InP/Zn0.5Mg0.5Se0.4375Te0.5625 interface, (001) orientation, at the in-plane lattice constant of In0.375Al0.625As by ML-HSE06+SOC (remark: this method failed a lab check) -> conduction band offset of the second layer with respect to the first layer 0.82 eV